Neural-network predictions (not simulated directly):

ML-DFT-PBEsol run on Ge3 Hf3 Zr2 (space group #193), (10-11) surface finished: work function = 3.59 eV
ML-DFT-r2SCAN run on Hf5InHgSb2 (space group Cmcm), (100) surface finished: work function = 4.21 eV
ML-DFT-r2SCAN run on Be1 Re1 Ti2 (space group #38), (113) surface finished: work function = 4.22 eV
ML-r2SCAN+rVV10 run on CaLa2N (space group P-3m1), (10-10) surface finished: work function = 2.77 eV
ML-DFT-r2SCAN run on La2 Pd4 Si4 Sn1 (space group #121), (110) surface finished: work function = 3.86 eV
ML-DFT-r2SCAN run on Cr3 Ge1 Mo3 Zn1 (space group #164), (10-12) surface finished: work function = 4.22 eV
ML-DFT-r2SCAN run on Ni3 Y1 (space group #221), (210) surface finished: work function = 3.47 eV
ML-r2SCAN+rVV10 run on CaRh2Bi2 (space group P4/nmm), (102) surface finished: work function = 3.91 eV